Calculated results with some random noise added

A vacancy of O next to interstitial H in ferroelectric orthorhombic HfO2 was studied in approximate HSE06, where its binding energy evaluated at the conduction band's bottom equals 0.33 eV.

Ge on the Y sublattice and Zr occupying one Y site on neighbouring sites in cubic Y2O3 [Ia-3] was studied in approximate HSE06 (remark: some electrons of Ge_Y(-3) may be the host's own), where its Fermi-level-dependent binding energy at the conduction band's bottom equals 0.39 eV.

Within approximate HSE06, one Sc atom in place of a host Mg atom and substitutional F on the O site on neighbouring sites in rock-salt MgO is found to have a complex binding energy for total charge 0 of 0.53 eV.

Within approximate HSE06, a complex of a C_Ga substitution and S at a N site in wurtzite GaN is found to have a pair binding energy for a Fermi level at the valence band's top of 0.07 eV.

Within approximate HSE06, the first-neighbour pair formed by N at an interstitial site and a single Ge atom replacing Al in wurtzite AlN [P63mc] is found to have a binding energy (positive if they attract) (Ge_Al(+1) + N_i(+1) → Ge_Al–N_i(+2)) of -0.75 eV.

Mobile interstitial Ni in charge state 0 in CaF2 [Fm-3m] (fluorite-type) was studied in approximate r2SCAN, where its migration energy (in all three dimensions) equals 0.53 eV.

The 1NN complex of the O vacancy with one Al atom in place of a host Si atom in quartz (SiO2) [P3221] was studied in approximate HSE06, where its neutral-state association energy equals 2.28 eV.

Mg on Si's site next to interstitial H in 4H-SiC was studied in approximate HSE06, where its ε(+1/0) above the valence band maximum equals 0.44 eV.